{"compound": "SmDyMgGa3Ir", "space_group": "I41md", "system": "(213) surface", "method": "ML-r²SCAN", "work function [eV]": 3.65}